Surrogate-model predictions

With surrogate r2SCAN+rVV10, we obtain for Fm-3m YP(100) on top of P42/mnm TiO2(100) (remark: this method failed a lab check: work of separation) an interfacial work of separation of 0.64 J/m^2. With surrogate r2SCAN+rVV10, we obtain for P4/mmm NbIr(101) on top of Fm-3m K2PdCl6(100) (remark: this method failed a lab check: work of separation) an interfacial work of separation of 1.33 J/m^2.